Rough figures, taken from calculations and perturbed at random.

If you need the energy of the lowest-lying structure found with net charge 0 and pair distance 4.98 Å, referenced to the closest pair for C on O's site next to W on Hf's site in monoclinic HfO2 (P21/c) (remark: C_O–W_Hf can rearrange into a lower defect), approximate r2SCAN gives 3.59 eV.
For In-site Mg next to P-site N in zinc-blende indium phosphide (F-43m, cubic), the energy of the lowest-lying structure found with net charge -1 and pair distance 4.9 Å, referenced to the closest pair at the approximate r2SCAN level of theory is about 0.39 eV.
Q: What is the approximate r2SCAN energy of the lowest-lying structure found with net charge +1 and pair distance 3.23 Å, referenced to the closest pair for Zn-site Al next to O-site S in wurtzite zinc oxide? A: about -0.5 eV.
Method: approximate r2SCAN; property: energy of the lowest-lying structure found with net charge 0 and pair distance 5.45 Å, referenced to the closest pair; structure: substitutional C next to a lattice vacancy in diamond cubic silicon (Fd-3m, cubic); value: about 0.50 eV.
Note that the approximate r2SCAN energy of the lowest-lying structure found with net charge +2 and pair distance 4.91 Å, referenced to the closest pair for S on As's site next to Sn on In's site in CuAu-I ordered InGaAs2 (P-4m2, an ordered alloy) is about -0.4 eV.
The approximate r2SCAN value of the energy of the lowest-lying structure found with net charge +1 and pair distance 5.45 Å, referenced to the closest pair for substitutional Ga next to substitutional Te in diamond cubic silicon is about 0.85 eV.
With the approximate r2SCAN functional, the energy of the lowest-lying structure found with net charge +2 and pair distance 5.08 Å, referenced to the closest pair for In-site Zr next to In-site Zr in bixbyite indium oxide (Ia-3, cubic) works out to -0.04 eV.
[approximate r2SCAN] The energy of the lowest-lying structure found with net charge +2 and pair distance 3.9 Å, referenced to the closest pair for Sc-site Al next to an O vacancy defect in cubic scandium oxide is 1.0 eV.
Entry for O-site F next to Hf-site Sr in monoclinic hafnium oxide: approximate r2SCAN energy of the lowest-lying structure found with net charge -1 and pair distance 4.28 Å, referenced to the closest pair = about 0.5 eV.
Next is O-site F next to Zr-site Y in zircon-type ZrSiO4, where approximate r2SCAN puts the energy of the lowest-lying structure found with net charge 0 and pair distance 4.91 Å, referenced to the closest pair at 0.21 eV.
